- K6YScBr6Cl6 (P-1, no. 2): ML-r2SCAN with spin–orbit coupling spin splitting of the conduction band 0 meV
- Zr2AuIr3Si4 (P-4m2, no. 115): ML-r²SCAN elastic anisotropy index Aᵁ 0.8
- CrNb6Ir (I4/mmm): ML-r²SCAN spin polarization P at the Fermi energy -4 %
- Cu2CdGeTeS3 (Cm, no. 8): ML-r2SCAN+rVV10 modulus of elasticity in tension 71 GPa
- KIr4O6Cl (P6/mmm, no. 191): ML-r2SCAN+rVV10 elastic modulus c11 274 GPa
- KRbPb (Cm, no. 8): ML-r²SCAN vF,rms 3.3 ×10⁵ m/s
- Mg2AuAlSe4 (C222_1, no. 20): ML-r2SCAN+rVV10 and HSE06 index of refraction 2.4
- Dy2MgTiO6 (P2_1/c, no. 14), at a temperature of 300 K: ML-r²SCAN median free path of the heat carriers 70 nm
- Pr4O4(PO4)Cl (P4_2/m, no. 84): ML-r²SCAN m* of holes parallel to the (001) plane 5 mₑ
- CaAgSeF (P4/nmm): ML-r²SCAN Poisson's ratio 0.30
- Ti2TaIr (Ama2, no. 40): ML-r²SCAN mean acoustic wave velocity 2.8 km s⁻¹
- Sr2H2FCl (I4, no. 79): ML-r2SCAN+rVV10 electron m* (∥ c) 0.8 mₑ
- Mg2Si5O12 (P2/c, no. 13): ML-r²SCAN elastic modulus c11 141 GPa
- SrCaN (P4_2/mmc, no. 131): ML-r²SCAN R at λ = 550 nm 18 %
- Rb4BiSbO (I4mm, no. 107): ML-r2SCAN+rVV10 and r2SCAN max. coupling kt² 3.1 %
- Ba6Bi3As (P21/c): ML-r2SCAN and r2SCAN+rVV10 high-frequency polarizability α∞ 72 Å³ per formula unit